Crystal	Symmetry	Functional	Energy offset of the second conduction band from the first [eV]
monoclinic C₇H₃FN₄	P2₁/c	ML-r²SCAN+rVV10	0.00
triclinic B₇H₁₀FN₃P₃S	P-1	ML-r²SCAN+rVV10	0.11
orthorhombic BiAsSe₃	Pnma	ML-r²SCAN+rVV10	0.08
orthorhombic TlIn₃F₁₀	Pmma	ML-r2SCAN meta-GGA	0.51
monoclinic RbTl₂Be₂F₇	P2₁/c	ML-r2SCAN meta-GGA	0.09
La2NpTl2O12	Pbcn	ML-r2SCAN meta-GGA	0.01
triclinic C₂₂H₂₆Cl₂N₆Sb	P-1	ML-r²SCAN+rVV10	0.30
Sn4TeS3	Pmn21	ML-r²SCAN+rVV10	0.06
MgIn2Se4	I-42m	ML-r²SCAN+rVV10	1.62
tetragonal Cs₂Zn₆S₇	P4₂nm	ML-r²SCAN+rVV10	0.41
monoclinic PrBi₁₅O₂₄	Pm	ML-r2SCAN meta-GGA	0.38
monoclinic SmAlSF₄	Pm	ML-r²SCAN+rVV10	0.35
Hf5NbPSO14	P-1	ML-r2SCAN meta-GGA	0.13
KLiSc2Cl8	P2/m	ML-r²SCAN+rVV10	0.08
monoclinic GdSnBSe₅	P2₁	ML-r2SCAN meta-GGA	0.32
C9H9Br3	P-1	ML-r²SCAN+rVV10	0.09